Calculated results with some random noise added

InGaZnO4 (P2/m), Al on Ga's site next to interstitial O, an ordered alloy
functional: approximate DFT-HSE06
binding energy (positive if they attract) (Al_Ga(0) + O_i(0) → Al_Ga–O_i(0)): 0.35 eV

θ-Al2O3 (C2/m), Ga on Al's site next to interstitial H
functional: approximate DFT-HSE06
binding energy (positive if they attract) (Fermi level at mid-gap): 0.16 eV